# ML estimates for real and hypothetical materials (not first-principles results)

AgYTe2 (100)/CaO (100) heterostructure | ML-r2SCAN+rVV10 with HSE06 band edges | VBM of the film relative to the substrate -0.35 eV
Ba3SiO5 (001)/YTaO4 (001) heterostructure | ML-r2SCAN+rVV10 with HSE06 band edges | VBM of the film relative to the substrate 2.30 eV
P-3m1 Pr2O2Se(0001) on I-42d AgAlTe2(101) | ML-r2SCAN+rVV10 with HSE06 band edges (remark: 4f levels left out) | VBM of the film relative to the substrate -0.54 eV
hexagonal BN (0001)/Gd3GaO6 (110) heterostructure | ML-r2SCAN+rVV10 with HSE06 band edges (remark: 4f levels left out) | VBM of the film relative to the substrate -0.42 eV
ScF3 (110)/LaCuOS (102) heterostructure | ML-r2SCAN+rVV10 with HSE06 band edges | VBM of the film relative to the substrate -5.60 eV
R-3m Sr3P2O8(01-12) on P-4m2 HgCdTe2(100) [zincblende (110)] | ML-r2SCAN+rVV10 with HSE06 band edges | VBM of the film relative to the substrate -2.79 eV
P21/c XeF4(100) on P63mc ZnO(0001)A | ML-r2SCAN+rVV10 with HSE06 band edges | VBM of the film relative to the substrate -1.14 eV
cubic C (110)/ScAlN2 (010) [wurtzite (10-10)] heterostructure, lattice match 2 | ML-r2SCAN+rVV10 with HSE06 band edges | VBM of the film relative to the substrate 1.06 eV
InSb (100)/ZnSe (110) heterostructure, lattice match 2 | ML-r2SCAN+rVV10 with HSE06 band edges | VBM of the film relative to the substrate 1.39 eV
CdSnP2 (100)/monoclinic Al2O3 (100) heterostructure | ML-r2SCAN+rVV10 with HSE06 band edges | VBM of the film relative to the substrate 2.68 eV
Pm-3m K3OI(110) on Pnma GeS(100) | ML-r2SCAN+rVV10 with HSE06 band edges | VBM of the film relative to the substrate 1.10 eV
SnO (001)/MnF2 (100) heterostructure | ML-r2SCAN+rVV10 with HSE06 band edges | VBM of the film relative to the substrate 2.39 eV
C2/c Nb2O5(100) on C2/c Ta2O5(110) | ML-r2SCAN+rVV10 with HSE06 band edges | VBM of the film relative to the substrate -0.52 eV
Pnma CaTiO3(001) on P43212 Cu2S(100) | ML-r2SCAN+rVV10 with HSE06 band edges | VBM of the film relative to the substrate -2.47 eV
P21/c TaON(100) on P63/mmc WSe2(0001) | ML-r2SCAN+rVV10 with HSE06 band edges | VBM of the film relative to the substrate -2.45 eV
Cmc21 Cs2Se3(110) on I41/a BaWO4(101) | ML-r2SCAN+rVV10 with HSE06 band edges | VBM of the film relative to the substrate 2.69 eV